## CoTa3Ni4 (No. 25)
ML-DFT-r2SCAN results
estimated band gap with spin-orbit coupling: 0.00 eV

## Si2SO3 (No. 164)
ML-DFT-HSE06 results
estimated band gap with spin-orbit coupling: 5.72 eV